Approximate values from a learned model for real and hypothetical materials (not calculations).

ML-r2SCAN shifted to the HSE06 gap + spin-orbit coupling gives Tl4Y3BiTe8 (R-3m) a long-wavelength index of refraction of 3.52.
ML-r2SCAN predicts that Sr6Ta5CoNi15Pd3 (#81) has an imaginary part of the interband dielectric function at 0.5 eV of 64.